Machine-learning estimates for possibly hypothetical materials (not first-principles results)

| Compound | Theory | Electron barrier from the substrate into the film [eV] |
|---|---|---|
| rock-salt NaI(100)/cubic SiGe(110) interface | ML-r2SCAN+rVV10 with HSE06 band edges | 1.46 |
| R-3m Ca2PI(10-14) on P6322 BaAl2O4(10-10), fit 2 | ML-r2SCAN+rVV10 with HSE06 band edges | -0.11 |
| tetragonal CdZnTe2(100) [zincblende (110)]/α-SrTa2O6(100) interface | ML-r2SCAN+rVV10 with HSE06 band edges | 0.22 |
| rhombohedral SrCN2(01-12)/rhombohedral SbI3(0001) interface | ML-r2SCAN+rVV10 with HSE06 band edges | 3.23 |